Properties predicted by machine learning for materials that may not exist (not calculations):

1. CdSnP2 (Pna2_1), missing P atom: ML-DFT-HSE06 (remark: further charges may be stable) ε(+/0) − Ev 0.63 eV
2. GaSc3O6 (R-3), interstitial O: ML-r2SCAN with HSE06 band edges (remark: further charges may be stable) ε(+/0) − Ev 1.00 eV
3. LiSrSb (Pnma), Sb self-interstitial: ML-r2SCAN with HSE06 band edges (remark: further charges may be stable) ε(+/0) − Ev 0.31 eV
4. Ba4Bi2O (I4mm), Co incorporated on the Ba sublattice: ML-DFT-HSE06 (remark: further charges may be stable) ε(+/0) − Ev 0.01 eV
5. ScGa2N3 (Imm2), interstitial Ga: ML-DFT-HSE06 (remark: further charges may be stable) ε(+/0) − Ev 3.21 eV
6. MgAlAsSe (Pmn2_1), antisite As on the Mg sublattice: ML-DFT-HSE06 (remark: further charges may be stable) ε(+/0) − Ev 1.46 eV
7. Sr4Nb2O9 (P2_1/c), antisite Nb on the Sr sublattice: ML-r2SCAN with HSE06 band edges (remark: further charges may be stable) ε(+/0) − Ev 4.16 eV
8. SrCa2P2 (P-3m1), Sr self-interstitial: ML-DFT-HSE06 (remark: further charges may be stable) ε(+/0) − Ev 2.33 eV